ML estimates for possibly hypothetical materials.

At the ML-r2SCAN+rVV10 level, W (110) deposited on Ti2N (110) (remark: this method failed a lab check) shows an ideal work of separation (W_sep) of 3.90 J/m².
According to ML-r2SCAN+rVV10, AgMg(110) on HfN(110) (rock salt structure) (remark: this method failed a lab check) has an ideal work of separation (W_sep) of 2.46 J/m².
At the ML-r2SCAN+rVV10 level, Au(111) on Nb2O5(110) (B-type pentoxide structure) (remark: this method failed a lab check) shows an ideal work of separation (W_sep) of 0.68 J/m².
At the ML-r2SCAN+rVV10 level, CuZn (110) deposited on HfSiO4 (101) (remark: this method failed a lab check) shows an ideal work of separation (W_sep) of 1.11 J/m².
According to ML-r2SCAN+rVV10, Sc (0001) deposited on ThO2 (111) (remark: this method failed a lab check) has an ideal work of separation (W_sep) of 1.56 J/m².
At the ML-r2SCAN+rVV10 level, TiN (001) deposited on MgWO4 (010) (remark: this method failed a lab check) shows an ideal work of separation (W_sep) of 0.81 J/m².
According to ML-r2SCAN+rVV10, Ir (111) deposited on N-terminated Ti3AlN (001) (remark: this method failed a lab check) has an ideal work of separation (W_sep) of 4.45 J/m².
According to ML-r2SCAN+rVV10, La (111) deposited on Al-terminated AlB2 (10−14) (remark: this method failed a lab check) has an ideal work of separation (W_sep) of 2.68 J/m².
According to ML-r2SCAN+rVV10, Ir(111) on Ta2Si(101) (CuAl2 structure) (remark: this method failed a lab check) has an ideal work of separation (W_sep) of 5.41 J/m².
At the ML-r2SCAN+rVV10 level, Be(0001) on Sr-ended SrSnO3(010) (orthorhombic perovskite structure) (remark: this method failed a lab check) shows an ideal work of separation (W_sep) of 0.99 J/m².
According to ML-r2SCAN+rVV10, TiN(001) on LaScO3(100) (orthorhombic perovskite structure) (remark: this method failed a lab check) has an ideal work of separation (W_sep) of 1.30 J/m².
According to ML-r2SCAN+rVV10, V (110) deposited on PbWO4 (101) (remark: this method failed a lab check) has an ideal work of separation (W_sep) of 1.87 J/m².
At the ML-r2SCAN+rVV10 level, Ta (110) deposited on KBr (110) (remark: this method failed a lab check) shows an ideal work of separation (W_sep) of 0.55 J/m².
At the ML-r2SCAN+rVV10 level, Cu (001) deposited on Ti5Si3 (10−10) (remark: this method failed a lab check) shows an ideal work of separation (W_sep) of 3.50 J/m².
According to ML-r2SCAN+rVV10, Mo (110) deposited on V-terminated VB2 (0001) (remark: this method failed a lab check) has an ideal work of separation (W_sep) of 5.78 J/m².
According to ML-r2SCAN+rVV10, La (001) deposited on GaN (11−20) (remark: this method failed a lab check) has an ideal work of separation (W_sep) of 2.50 J/m².
According to ML-r2SCAN+rVV10, Ta (110) deposited on CaWO4 (001) (remark: this method failed a lab check) has an ideal work of separation (W_sep) of 1.93 J/m².
According to ML-r2SCAN+rVV10, Rh (111) deposited on B-terminated NbB2 (0001) (remark: this method failed a lab check) has an ideal work of separation (W_sep) of 4.72 J/m².
At the ML-r2SCAN+rVV10 level, TiAl (101) deposited on Si-terminated La2SiO5 (010) (remark: this method failed a lab check) shows an ideal work of separation (W_sep) of 1.25 J/m².
According to ML-r2SCAN+rVV10, Sn(100) on Ti-ended Ti3SiC2(0001) (312 MAX structure) (remark: this method failed a lab check) has an ideal work of separation (W_sep) of 3.36 J/m².
At the ML-r2SCAN+rVV10 level, Hf (0001) deposited on Al-terminated V2AlC (0001) (remark: this method failed a lab check) shows an ideal work of separation (W_sep) of 3.77 J/m².
At the ML-r2SCAN+rVV10 level, Ir (001) deposited on NbB (010) (remark: this method failed a lab check) shows an ideal work of separation (W_sep) of 5.84 J/m².
According to ML-r2SCAN+rVV10, Ni (001) deposited on Mo2N (101) (remark: this method failed a lab check) has an ideal work of separation (W_sep) of 4.00 J/m².
At the ML-r2SCAN+rVV10 level, Ta (110) deposited on TiSi-terminated Ti5Si3 (10−11) (remark: this method failed a lab check) shows an ideal work of separation (W_sep) of 4.14 J/m².